Please note that all values here are machine-learned estimates of the indicated method's results, not actual calculations or measurements. Some random noise has been added.

For Ti at a site normally held by W as a nearest neighbour of Si substituting for S in bulk 2H-WS2, the ML-HSE06 binding energy (cost of moving the two defects far apart, all species neutral) is about 0.69 eV.
What does ML-HSE06 give for the defect-defect binding energy of the nearest-neighbour pair of the C_i defect and Ti substituting for Hf in hafnon, HfSiO4 (remark: all defects neutral)? 1.8 eV.
Going by ML-r2SCAN+rVV10, the interfacial work of separation for the RuAl(110)/YB2(10-11) (aluminium diboride structure) interface with 9.5e14 atoms/cm² of S (remark: this method has passed no lab check, and failed one on pairs that react) should be 1.9 J/m².
Checked the ML-HSE06 neutral-state binding energy for SiGe, ordered as zinc blende (the real alloy is random) with the Y-on-Ge substitution sitting right next to the Bi-on-Si substitution and got about 1.83 eV.
In this work, the work of adhesion (energy per area to part the interface into relaxed surfaces, leaving the impurity where the energy is lower) for the Ag(111)/Sr-ended SrHfO3(010) (orthorhombic perovskite structure) interface after the addition of Mn at an areal density of 3.5 nm^-2 (remark: this method failed a lab check: a work of adhesion's change between two substrates) at the ML-r2SCAN+rVV10 level is 1.62 J/m².
For a layer of Y(0001) on a substrate of rock salt-type HfC(001) with 0.89 ML of P sandwiched between them (remark: not checked against measurements), we find the ML-r2SCAN relaxed interfacial work of separation to be about 1.5 J/m2.
The table lists the ML-HSE06 pairing energy (isolated neutral defects minus neutral pair, positive if bound) for the Co interstitial with one Cu atom in an interstitial position as its nearest neighbour in germanium as 0.81 eV.
For the impurity-modified work of separation of the RuAl(110)/IrO2(110) (rutile structure) boundary decorated with 1.0e15 F atoms per square centimetre (remark: not checked against measurements), ML-r2SCAN yields 1.19 J/m2.
Within ML-HSE06, the association energy (energy released on pairing, with all species neutral) for the nearest-neighbour configuration of an interstitial S atom and Ru at an interstitial site in anatase TiO2 comes to 2.82 eV.
For substitutional Ge on the Si site at the interface of Si(001) with an overlayer of GdSi2 (ThSi2 type) (remark: an idealized interface), we find the ML-r2SCAN segregation energy (final minus initial energy as the dopant leaves the semiconductor interior for the best interface site) to be -0.37 eV.
Note on Ge containing the Pd_i defect and interstitial Al as nearest neighbours: association energy (energy released on pairing, with all species neutral) with ML-HSE06 is 1.4 eV.
Method: ML-HSE06; property: neutral complex binding energy; structure: the nearest-neighbour configuration of one Ba atom in place of a host Si atom and a single S atom replacing Si in silicon; value: about 3.35 eV.
For In on the Si sublattice at the junction of Hf3Si2 and Si(001) (remark: an idealized interface), the bulk-to-interface transfer energy (dopant energy at the best interface site minus that in the semiconductor) at the ML-r2SCAN level of theory is -1.4 eV.
With exchange and correlation described by ML-r2SCAN, the relaxed interfacial work of separation for the W(110)-on-rock salt-type CaO(110) interface carrying O at 1 monolayer coverage (remark: not checked against measurements) is 1.7 J/m2.
We consider the As-on-Si substitution at the junction of amorphous Al2O3 and Si(001) (remark: an idealized interface; a learned potential made the glass), for which the ML-r2SCAN segregation energy per dopant atom is about -0.8 eV.
Q: What is the ML-HSE06 defect binding energy (pair and separate parts all uncharged, positive means bound) for the 1NN complex of W substituting for N with Hf at an interstitial site in orthorhombic Si2N2O? A: 4.8 eV.
